Properties predicted by machine learning for materials that may not exist (not simulated directly)

formula	space group	theory	static dielectric constant
Cs<sub>2</sub>Se<sub>2</sub>O<sub>7</sub>	No. 10	ML-r²SCAN	5.9
K<sub>4</sub>In<sub>2</sub>Si<sub>8</sub>O<sub>21</sub>	No. 14	ML-r2SCAN and HSE06	7